Properties predicted by machine learning for possibly hypothetical materials (not first-principles results).

When Zr4TiZn3 (P-1) is calculated with ML-DFT (r2SCAN), the DOS at the Fermi level (SOC included) is 0.67 per eV per atom.

We ran ML-r²SCAN+rVV10 on Ba2Ca16In7Bi38 (Pmma) and found that its DOS at the Fermi level (SOC included) is 0.251 per eV per atom.